Machine-learned estimates follow: all values approximate what the named method would give, and none is a calculation or measurement. Some random noise has been added.

Property: film-substrate work of separation (including relaxation, with the impurity remaining on the surface where it is more stable); system: the V(110)/La2SiO5(-101) (X1 oxyorthosilicate structure) stack with 9.7e14 F atoms per square centimetre between the layers (remark: this method failed a lab check: a work of adhesion's change between two substrates); surrogate r2SCAN+rVV10 value: about 1.1 J/m².
Modelling the TiN(001)/AlF3(01-12) (rhombohedral trifluoride structure) boundary decorated with 6.2 atoms/nm² of F (remark: not checked against measurements) with surrogate r2SCAN, one finds that the separation energy per unit area (after relaxation, impurity kept on the side that minimizes the energy) is 0.8 J/m².
With surrogate r2SCAN+rVV10, the separation energy per unit area (after relaxation, impurity kept on the side that minimizes the energy) for Ni(111) bonded to RuO2(110) (rutile structure) with B at 2.6 atoms per nm² in between (remark: this method has passed no lab check, and failed one on pairs that react) is 2.4 J/m2.
Next is bixbyite Y2O3 with one Ni atom in place of a host Y atom sitting right next to Ni at a site normally held by Y, where surrogate HSE06 puts the pair dissociation energy (energy needed to split the neutral pair into isolated neutral defects) at 0.34 eV.
